Q: What does ML-DFT (r2SCAN) give for rhombohedral Zr₃Ni₈Cu (R3m, No. 160)?
A: The width of the hyperbolic frequency range is 0.000 eV.

Q: What does ML-DFT (r2SCAN) give for orthorhombic Hf₂MgPtSn₂Al₃ (Amm2, No. 38)?
A: The width of the hyperbolic frequency range is 0.000 eV.

Task: estimate the ML-DFT (r2SCAN) result for monoclinic Y₆BiPd₆Ru₆ (C2/m, No. 12).
Answer: width of the hyperbolic frequency range 0.000 eV

Task: estimate the ML-DFT (r2SCAN) result for In2Co4ZnGe3 (P-4m2).
Answer: width of the hyperbolic frequency range 0.000 eV

Q: What does ML-DFT (r2SCAN) give for rhombohedral La₂PdAgGa₂O₂ (R3m, No. 160)?
A: The width of the hyperbolic frequency range is 0.240 eV.

Q: What does ML-DFT (r2SCAN) give for hexagonal Ca₂Cu₁₂Ge₇ (P6̄, No. 174)?
A: The width of the hyperbolic frequency range is 0.000 eV.

Task: estimate the ML-DFT (r2SCAN) result for monoclinic Ag₂Ga₃Y (P2₁/m, No. 11).
Answer: width of the hyperbolic frequency range 0.000 eV

Task: estimate the ML-DFT (r2SCAN) result for hexagonal Ce₁₀Ge₃P₃ (P6̄2m, No. 189).
Answer: width of the hyperbolic frequency range 0.000 eV

Q: What does ML-DFT (r2SCAN) give for hexagonal Hf₃Ni₂FeIn₃ (P6̄2m, No. 189)?
A: The width of the hyperbolic frequency range is 0.000 eV.

Q: What does ML-DFT (r2SCAN) give for tetragonal Ga₆Au (I4/mmm, No. 139)?
A: The width of the hyperbolic frequency range is 0.000 eV.

Task: estimate the ML-DFT (r2SCAN) result for TaNi15Zn4 (P4/mmm).
Answer: width of the hyperbolic frequency range 0.000 eV

Task: estimate the ML-DFT (r2SCAN) result for orthorhombic SrPd₂Zn₅ (Immm, No. 71).
Answer: width of the hyperbolic frequency range 0.000 eV

Q: What does ML-DFT (r2SCAN) give for hexagonal Zr₄Se₃B (P6₃/mmc, No. 194)?
A: The width of the hyperbolic frequency range is 0.000 eV.

Task: estimate the ML-DFT (r2SCAN) result for YRhIr (I4mm).
Answer: width of the hyperbolic frequency range 0.000 eV

Q: What does ML-DFT (r2SCAN) give for tetragonal Ba₃Mg₄ (I4/mmm, No. 139)?
A: The width of the hyperbolic frequency range is 0.000 eV.

Task: estimate the ML-DFT (r2SCAN) result for monoclinic La₄ZrSe₂S (P2/m, No. 10).
Answer: width of the hyperbolic frequency range 0.000 eV

Task: estimate the ML-DFT (r2SCAN) result for rhombohedral Pd₃Ag (R3̄m, No. 166).
Answer: width of the hyperbolic frequency range 0.000 eV

Task: estimate the ML-DFT (r2SCAN) result for NaAuSc2 (Cmcm).
Answer: width of the hyperbolic frequency range 0.000 eV

Task: estimate the ML-DFT (r2SCAN) result for BaPd2As2 (P4/nmm).
Answer: width of the hyperbolic frequency range 0.000 eV

Task: estimate the ML-DFT (r2SCAN) result for orthorhombic Sr₄In₃Ag (Pmm2, No. 25).
Answer: width of the hyperbolic frequency range 0.051 eV

Q: What does ML-DFT (r2SCAN) give for orthorhombic Sr₂Ga₃Sn (Fmmm, No. 69)?
A: The width of the hyperbolic frequency range is 0.000 eV.

Q: What does ML-DFT (r2SCAN) give for Zr10In3Bi3 (P-62m)?
A: The width of the hyperbolic frequency range is 0.000 eV.

Task: estimate the ML-r²SCAN+rVV10 result for monoclinic La₅As₂Bi₅ (C2/m, No. 12).
Answer: width of the hyperbolic frequency range 0.000 eV

Q: What does ML-DFT (r2SCAN) give for orthorhombic Er₃Nb₄Ge₃MoRu₃ (Pnma, No. 62)?
A: The width of the hyperbolic frequency range is 0.000 eV.